| Compound | Space group | Case | Theory | Remark | Ionization potential [eV] |
|---|---|---|---|---|---|
| TaAsO4 | C2/m | (101) surface, from the bulk band edges | ML-DFT-r2SCAN | - | 7.2 |
| (010) Ba<sub>2</sub>NbN<sub>3</sub> surface | No. 15 | from the bulk band edges | ML-DFT-HSE06 | - | 2.6 |
| (10-1) CsBi(CO<sub>3</sub>)<sub>2</sub> surface | No. 15 | from the bulk band edges | ML-DFT-r2SCAN | - | 6.4 |
| (110) RuTaO<sub>5</sub> surface | No. 55 | from the bulk band edges | ML-DFT-HSE06 | - | 8.2 |
| (100) ordered K<sub>0.5</sub>Na<sub>0.5</sub>Li<sub>3</sub>SiO<sub>4</sub> surface | No. 12 | from the bulk band edges | ML-DFT-HSE06 | - | 5.3 |
| (31-1) BaNi<sub>3</sub>FeO<sub>8</sub> surface | No. 12 | from the bulk band edges | ML-DFT-r2SCAN | - | 5.7 |
| Zn2WO5 | Cmcm | (100) surface, from the bulk band edges | ML-DFT-r2SCAN | - | 6.8 |
| CsNaLi6Ge2O8 | C2/m | (100) surface, from the bulk band edges | ML-DFT-HSE06 | - | 5.2 |
| SnB4O7 | Pmn21 | (010) surface, from the bulk band edges | ML-DFT-r2SCAN | - | 6.0 |
| (10-17) RbMgH<sub>3</sub> surface | No. 166 | from the bulk band edges | ML-DFT-r2SCAN | - | 4.6 |
| (110) Ba<sub>2</sub>GaNbO<sub>6</sub> surface | No. 225 | from the bulk band edges | ML-DFT-HSE06 | - | 7.4 |
| (001) Hf<sub>2</sub>TiN<sub>4</sub> surface | No. 122 | from the bulk band edges | ML-DFT-HSE06 | - | 5.2 |
| (10-10) Ra<sub>2</sub>ZnTeO<sub>6</sub> surface | No. 186 | from the bulk band edges | ML-DFT-HSE06 | - | 5.7 |
| (100) Sm<sub>2</sub>SiO<sub>5</sub> surface | No. 15 | from the bulk band edges | ML-DFT-HSE06 | 4f levels left out | 6.7 |
| (110) CuBSe<sub>2</sub> surface | No. 122 | from the bulk band edges | ML-DFT-r2SCAN | - | 4.9 |
| (102) Al<sub>3</sub>C<sub>2</sub>N surface | No. 10 | from the bulk band edges | ML-DFT-HSE06 | - | 4.2 |
| (110) TaNbZn<sub>3</sub>O<sub>8</sub> surface | No. 4 | from the bulk band edges | ML-DFT-HSE06 | - | 8.0 |
| (001) RbSnPO<sub>4</sub> surface | No. 11 | from the bulk band edges | ML-DFT-r2SCAN | - | 4.8 |
| K2VTe3 | Cm | (001) surface, from the bulk band edges | ML-DFT-HSE06 | - | 4.4 |
| (110) K<sub>2</sub>CuBi surface | No. 63 | from the bulk band edges | ML-r²SCAN+rVV10 | - | 2.4 |
| TlGe3TaO9 | P-6c2 | (11-20) surface, from the bulk band edges | ML-DFT-HSE06 | - | 8.6 |
| (100) C<sub>14</sub>H<sub>16</sub>Ag<sub>2</sub>F<sub>6</sub>N<sub>6</sub>O<sub>8</sub>S<sub>2</sub> surface | No. 12 | from the bulk band edges | ML-DFT-HSE06 | - | 5.3 |
| AlO(OH) | No. 62 | (100) surface plane, from the bulk band edges | ML-DFT-HSE06 | - | 7.9 |
| SbAsO4 | C2/m | (001) surface, from the bulk band edges | ML-r²SCAN+U | - | 6.2 |